formula  method  remark  formation energy [eV/atom]
amorphous Al74Sc18Si8 oxide  ML-r2SCAN meta-GGA  a learned potential made the glass  -3.21